Surrogate-model predictions for possibly hypothetical materials:

largely disordered Sc₃Y on top of a-Al₂O₃ by ML-r2SCAN (remark: a learned potential made the glass) => unrelaxed work of separation 4.70 J/m²
InTa on top of a-Al₂O₃, with 2 interfacial O atoms per nm² by ML-r2SCAN (remark: a learned potential made the glass) => unrelaxed work of separation 1.36 J/m²
crystalline Nb₃CaC₄ on top of a-Al₂O₃, with 2 interfacial O atoms per nm² by ML-r2SCAN (remark: a learned potential made the glass) => unrelaxed work of separation 2.82 J/m²
Re₃Mo on top of a-HfO₂, with 2 interfacial O atoms per nm² by ML-r2SCAN (remark: a learned potential made the glass) => unrelaxed work of separation 2.83 J/m²
crystalline Ta₃NbN₄ on top of a-SiO₂ by ML-r2SCAN (remark: a learned potential made the glass) => unrelaxed work of separation 0.52 J/m²
Sb3Al on amorphous HfO2 by ML-r2SCAN (remark: a learned potential made the glass) => unrelaxed work of separation 1.36 J/m²
CrSn on top of a-ZrO₂ by ML-r2SCAN (remark: a learned potential made the glass) => unrelaxed work of separation 0.73 J/m²
Ag₃Zn on top of a-SiO₂ by ML-r2SCAN (remark: a learned potential made the glass) => unrelaxed work of separation 0.17 J/m²